Estimates, from a fitted model

Columns: ML-estimated elastic constant c33 [GPa]; ML-estimated bulk modulus K [GPa]; ML-estimated average atomic volume [Å³]
aluminum monosulfide = 38.1, 31.9, 21
Mn0.01Co0.99H2O2 = 63, 53, 8.0
Zr$_4$Sr$_3$Ba$_2$I$_3$F$_{23}$ = 47.4, 34.0, 18.2
Fe$_2$GdSm$_3$O$_9$ = 268, 167, 12.7
CuOF = 117, 67, 11.0
Ni$_2$Al$_2$LuC = 239, 152, 13.5
barium bromide chloride [P4/nmm] = 50, 31.5, 31
ZnCa$_4$O$_6$ = 235, 117, 13.0